# Properties predicted by machine learning for known or invented materials (not first-principles results)

* BaMg<sub>2</sub>S<sub>3</sub> (105) surface [No. 71], from the bulk band edges: ML-HSE06 valence band maximum below the vacuum level 5.37 eV
* Li2Te [I41/amd], (105) surface: ML-r²SCAN valence band maximum below the vacuum level 5.08 eV
* a-TaBZrO<sub>x</sub> (Ta:B:Zr = 55:33:12): ML-r²SCAN (remark: a learned potential made the glass) low-frequency dielectric constant 13.7
* Ca<sub>6</sub>Nb<sub>2</sub>Al<sub>2</sub>Si<sub>3</sub>O<sub>18</sub> [No. 46], temperature: 300: ML-r²SCAN directionally averaged lattice thermal conductivity κ<sub>l</sub> at room temperature for a monoisotopic composition (Peierls–Boltzmann equation, r2SCAN) 2.56 W/m-K
* BaHgBi (10-13) surface [No. 156]: ML-PBEsol γ<sub>surf</sub> 0.45 J m⁻²
* Sr<sub>6</sub>RhBi<sub>2</sub> (10-10) surface [No. 189]: an ML model of the study of adsorption in HSE06 (starting from r2SCAN+rVV10's structures) E<sub>ad</sub> of C using HSE06 3.08 eV
* La<sub>2</sub>AuInSe<sub>5</sub> [No. 36]: ML-r2SCAN+rVV10 predicted band gap 0.75 eV
* a-Si-Sr-La-O-N (cation ratio Si:Sr:La = 91:5:4, N/(N+O) = 0.25): ML-HSE06 (remark: a learned potential made the glass) predicted E<sub>g</sub> (with band tails) 4.57 eV
* GeOS [I212121]: ML-r²SCAN predicted band gap 3.03 eV
* film of BeAu on InAlP<sub>2</sub> (110): ML-r2SCAN with HSE06 band edges (remark: this method failed a lab check) n-type SBH 1.23 eV
* F-43m AlP(100) on I-42d CuInSe2(110): ML-r2SCAN+rVV10 with HSE06 band edges VBO (AlP − CuInSe<sub>2</sub>) -0.66 eV
* Mg3ZnTe4 [P-43m], Te migration by the interstitial mechanism, path: the easiest: ML-r2SCAN+rVV10 on a learned potential's paths migration energy ΔE<sub>m</sub> 0.29 eV
* a-B–C–N (59 at.% B, 37 at.% C and 4 at.% N, 2.503 g/cm3): ML-r²SCAN (remark: a learned potential made the glass) low-frequency dielectric constant 14.2
* FeN (iron mononitride) [No. 61], (110) surface plane: ML-r²SCAN valence band maximum below the vacuum level 4.65 eV
* GeTaN<sub>3</sub> [No. 31]: ML-HSE06 predicted band gap 2.26 eV
* a-ScAlSiTaO<sub>x</sub> (Sc:Al:Si:Ta = 35:31:18:16): an ML model of a learned potential density ρ 4.10 g/cm3